Please note that all values here are machine-learned estimates of the indicated method's results, not actual calculations or measurements. Some random noise has been added.

If ML-estimated HSE06 is used for a complex of one vacancy and two Zn on adjoining lattice sites in Si (Fd-3m), the resulting vacancy-dopant cluster binding energy (amount by which the neutral cluster lies below all its isolated neutral parts) is about 3.85 eV.
Using ML-estimated r2SCAN, we find that the segregation energy (dopant energy at the best interface site minus that inside the semiconductor) for the Be_Si substitutional defect sitting between the ZrC (rock salt) film and the Si(110) surface (remark: an idealized interface) is -2.6 eV.
The ML-estimated HSE06 pair dissociation energy (energy needed to split the neutral pair into isolated neutral defects) for SiGe, ordered as zinc blende (the real alloy is random) containing Nb occupying one Ge site and one C atom in an interstitial position as nearest neighbours is about 3.12 eV.
[ML-estimated HSE06] The neutral-pair binding energy (positive when the pair is more stable than its separate neutral parts) for a defect pair in SrTiO3 with S occupying one O site next to one Al atom in an interstitial position is about 0.27 eV.
Density functional theory with ML-estimated HSE06 puts the total vacancy-dopant binding energy for a single Bi2In2V defect in Si (remark: all defects neutral) at 7.0 eV.
The ML-estimated HSE06 functional places the neutral-pair binding energy (positive when the pair is more stable than its separate neutral parts) for BN (F-43m) containing Bi at a site normally held by N and the N_i defect as nearest neighbours at 1.56 eV.
According to ML-estimated HSE06, the neutral-pair binding energy for a single Li atom replacing Ge and a single Ru interstitial on neighbouring sites in SiGe (F-43m) equals 2.26 eV.
